Surrogate-model predictions

Calculations on P63mc CdS(0001)B on R-3m Bi2Se3(0001) with ML-predicted r²SCAN+rVV10 yield a work of separation of 0.34 J/m². With ML-predicted r²SCAN+rVV10, we obtain for hexagonal niobium nitride (10-10)/cubic praseodymium nitride (100) (remark: this method failed a lab check: work of separation) a work of separation of 1.44 J/m². With ML-predicted r²SCAN+rVV10, we obtain for zinc(0001) deposited on hafnium silicate (101) (zircon structure) (remark: this method failed a lab check: a work of adhesion's change between two substrates) a work of separation of 0.88 J/m². With ML-predicted r²SCAN+rVV10, we obtain for tetragonal RuIn₃(001)/orthorhombic K₂PtS₂(001) a work of separation of 0.83 J/m².